Values estimated by a neural network for real and hypothetical materials (not simulated directly)

formula	symmetry	case	method	lattice thermal conductivity κ_pure of isotopically pure material [W/(m·K)]
SrCa2Ti2O7	R3m	temperature: 300 K	ML-r²SCAN	2.93